Estimates for ideal, clean interfaces

We ran estimated r²SCAN+rVV10 on Pm-3m VIr3(111) on P63/mmc WB2(0001) and found that its separation work is 5.97 J/m2.

We ran estimated r²SCAN+rVV10 on VB2 (10-12) with an Ir (110) overlayer and found that its separation work is 5.42 J/m2.